ML-r2SCAN predicts that CaMnIn5 (P4/mmm) has an elastic anisotropy index Aᵁ of 0.24.
ML-r2SCAN predicts that Zr2NiPtCu2In2 (P-4m2) has an elastic anisotropy index Aᵁ of 1.7.
ML-r2SCAN predicts that Zr3Al5Tl2Ni3Pt3 (R-3m) has an elastic anisotropy index Aᵁ of 1.0.
ML-r2SCAN predicts that Th5Al4Si (P4/mmm) has an elastic anisotropy index Aᵁ of 1.8.
ML-r2SCAN predicts that AlTiPO6 (P-31c) has an elastic anisotropy index Aᵁ of 0.24.
ML-r²SCAN+rVV10 gives Ba2InGaSi3P2 (P2_1/m) an elastic anisotropy index Aᵁ of 0.8.
ML-r2SCAN predicts that Sr2Rh6Sn (C2/m) has an elastic anisotropy index Aᵁ of 0.4.
ML-r2SCAN gives Y2IrPd (P4/mmm) an elastic anisotropy index Aᵁ of 0.17.
ML-r2SCAN gives Zr3VFe2 (C2/m) an elastic anisotropy index Aᵁ of 0.6.
ML-r2SCAN gives Ag2Rh4Ga3 (C2/m) an elastic anisotropy index Aᵁ of 1.2.
ML-r²SCAN+rVV10 gives Bi2Pt3S6 (P-3m1) an elastic anisotropy index Aᵁ of 2.7.
ML-r2SCAN gives Nb2MoNiRh2Al2 (P-4m2) an elastic anisotropy index Aᵁ of 0.8.
ML-r2SCAN gives Ba2LiNbO6 (Fm-3m) an elastic anisotropy index Aᵁ of 0.3.
ML-r2SCAN gives ordered Sr1.75Ca0.25Ag6Sn (C2/m) an elastic anisotropy index Aᵁ of 0.6.
ML-r²SCAN+rVV10 predicts that TlSn2Cl5 (I4/mcm) has an elastic anisotropy index Aᵁ of 0.4.
ML-r2SCAN predicts that Mg2FeNb5Pd2 (P4/mbm) has an elastic anisotropy index Aᵁ of 0.6.